Rough figures, taken from calculations and perturbed at random

[approximate HSE06] bulk 2H-tungsten diselenide in P63/mmc, #194, diffusion of interstitial Co, charge state +1, unpaired electrons: 2: migration barrier within the (0 0 1) plane = 0.69 eV
[approximate HSE06] zinc-blende silicon carbide, complex formed by a C vacancy defect and a N substitutional on C (Vac_C–N_C): E_b (energy cost of separating the pair) for neutral defects = 0.04 eV
[approximate HSE06] baddeleyite (zirconium oxide), complex formed by the O self-interstitial and a Si substitutional on Zr (O_i–Si_Zr) (remark: the host may rearrange around Si_Zr–O_i(+2)): E_b (energy cost of separating the pair) for Si_Zr^0 + O_i^2+ -> (Si_Zr-O_i)^2+ = 0.84 eV
[approximate HSE06] monoclinic hafnium dioxide in P21/c, #14, complex formed by a La substitutional on Hf and an In substitutional on Hf (La_Hf–In_Hf) (remark: the host may rearrange around In_Hf–La_Hf(+1); a lower state of In_Hf–La_Hf(+1) may be missing; the host may rearrange around In_Hf(+1)): E_b (energy cost of separating the pair) for In_Hf^+ + La_Hf^0 -> (In_Hf-La_Hf)^+ = 1.11 eV